# Machine-learning estimates for real and hypothetical materials (not simulated directly)

At the ML-r2SCAN+rVV10 level, tetragonal Ag₅GaBr₈ (I-4m2) shows a hole eff. mass of 2.03 m_e.
At the ML-HSE06 hybrid DFT level, substitutional Mo on the S site (MoS) in tetragonal AgMg₂InS₄ (I-42m) (remark: further charges may be stable) shows a (0/-1) thermodynamic transition level above the valence band edge of 2.32 eV.
According to ML-r2SCAN+rVV10, orthorhombic Cu₁₂I₁₀BrCl (Imm2) has a conduction-band effective mass of 0.242 m_e.
According to ML-r2SCAN+rVV10, CsNa2Pb2Br7 (I4/mmm) has a hole eff. mass of 0.305 m_e.
According to ML-r2SCAN meta-GGA, the lanthanum dicarbide/gallium nitride (0001) interface has a specific interface energy γi of 0.71 J m-2.
At the ML-HSE06 + SOC level, the InAs₀.₈₁₂₅Sb₀.₁₈₇₅–In₀.₂₅Al₀.₁₈₇₅Ga₀.₅₆₂₅As₀.₁₂₅Sb₀.₈₇₅ heterointerface (substrate: InP(001)) (remark: this method failed a lab check) shows a barrier height for holes going from InAs₀.₈₁₂₅Sb₀.₁₈₇₅ to In₀.₂₅Al₀.₁₈₇₅Ga₀.₅₆₂₅As₀.₁₂₅Sb₀.₈₇₅ of -0.37 eV.
According to ML-HSE06 hybrid DFT, AsTeSe glass (atomic ratio As:Te:Se = 69:8:23) (remark: a learned potential made the glass) has a predicted bandgap without tail states of 1.73 eV.
At the ML-r2SCAN meta-GGA level, a crystalline Sr₃Hf/a-Al₂O₃ stack (remark: a learned potential made the glass) shows an unrelaxed work of adhesion of 3.09 J m-2.
According to ML-r2SCAN+rVV10, monoclinic Bi₁₃As₂ (C2/m) has a ΔHf of 0.06 eV atom⁻¹.
According to ML-r2SCAN meta-GGA, monoclinic Sr₂ScPaO₆ (P2₁/c) has a total (electronic + ionic) dielectric constant of 20.5.
At the ML-r2SCAN meta-GGA level, paired Zn-on-Cd and Cd-on-Zn antisites in rhombohedral ordered Cd₀.₈Zn₀.₂O (R3m) (charge: 0) shows a ΔE for site exchange of a nearby atom pair of -0.33 eV.
According to ML-HSE06 hybrid DFT, triclinic C₁₃H₇ClF₃NO₂S (P-1) has a predicted Eg of 3.87 eV.
According to ML-r2SCAN meta-GGA, Ca5Th3AlIn9 (P4mm) has a room-temperature resistivity of 35.8 μΩ·cm.
At the ML-r2SCAN meta-GGA level, Mg4ZrTe2Pd2Rh2 (R3m) shows a compression modulus of 102 GPa.
At the ML-r2SCAN meta-GGA level, tetragonal V₆Sn₂H (I4/mmm) shows a compression modulus of 117 GPa.
According to ML-r2SCAN meta-GGA, the (021) surface of La6Pt5 (C2/m) has a specific surface energy of 0.82 J m-2.